Machine-learning estimates (not simulated directly):

Zr₂Co₂Cu (#71) by ML-r2SCAN meta-GGA => compression modulus 147 GPa
LiAlW₂Ge₃N₈ (#6) by ML-r2SCAN meta-GGA => compression modulus 118 GPa
Ir₄Si₃ (#62) by ML-r2SCAN meta-GGA => compression modulus 251 GPa
SrNi₂GaSn (#129) by ML-r2SCAN meta-GGA => compression modulus 83 GPa
Mg₄NiSb (#71) by ML-r2SCAN meta-GGA => compression modulus 49.3 GPa
Ca₉V₁₄Ni₇C₂N₄ (#1) by ML-DFT (PBEsol) => compression modulus 103 GPa
Er₂Cd₂SiNi₈Hg₄ (#123) by ML-r2SCAN meta-GGA => compression modulus 114 GPa
CaPtW3O12 (R-3) by ML-r2SCAN meta-GGA => compression modulus 23.9 GPa
Nd2Ir2Sn (C2/c) by ML-r2SCAN meta-GGA => compression modulus 111 GPa
SrNi2S4 (P21/m) by ML-r2SCAN meta-GGA => compression modulus 60 GPa
Fe₅Co₂Ni (#65) by ML-r2SCAN meta-GGA => compression modulus 195 GPa
SrGe₃Si₄ (#164) by ML-r2SCAN meta-GGA => compression modulus 73 GPa